Estimates, from a fitted model

Columns: ML-estimated volume per atom [Å³]; ML-estimated formation enthalpy [eV per atom]; ML-estimated bulk modulus [GPa]; ML-estimated maximum zone-centre phonon frequency [wavenumbers]
AsBHO5Sm3 = 14.40 -2.9 90 1778
Sr2MgCuBa2O6 = 15.86 -2.6 90 608
ScBr = 25.0 -1.5 34 238
GaPPb2Sm = 25.7 -0.60 55 280
Ru6Ge6Fe = 14.12 -0.26 190 320
ordered Cs0.5K0.5S3 = 28.5 -0.65 13 503
C8Cl4F4I2S = 19.70 -0.35 9 1639
Zn0.55Cd0.45WO4 = 11.80 -2.1 140 909
AsO10Si3Tb = 13.09 -2.9 110 1121
Bi6Ho3I3O16W2 = 17.32 -2.0 70 770
F11Hf2KV = 14.91 -3.7 49 673
Rb3Zr7BCl20 = 25.8 -2.1 23 517
Br3EuRb = 38.2 -2.3 18 155
Ba3In2Cl12 = 27.9 -2.2 26 296
CsNO3Sb = 19.25 -1.3 33 1272
H14O6Rb14V12Zn = 18.86 -0.75 25 1422
KFe2Cl5 = 24.1 -1.4 20 322
O7TiV2 = 15.24 -2.6 58 1009
PH5 = 12.37 0.05 3.6 2617
Ba2FH6O4Si4 = 14.81 -1.6 30 2475
AgCCo = 12.03 0.39 150 923
NbH6C2SeBr5 = 18.86 -0.49 11 2732
Br6K2W = 31.2 -1.3 14 245
AuI3 = 37.5 -0.06 13 183
GdH6Al3C6N6O3 = 12.19 -0.8 40 2947
AgHfInPdS5 = 20.7 -0.9 68 381
B5F21Fe2 = 12.20 -2.9 20 1155
Er2InO2 = 18.59 -2.6 80 501
Al3Co4GaO12 = 8.82 -2.2 230 746
Al3F3H14Nb2O15 = 8.98 -2.0 51 3176
Al2Hg3O6 = 13.07 -1.8 100 808
BiCl4GaTe = 30.8 -1.0 18 356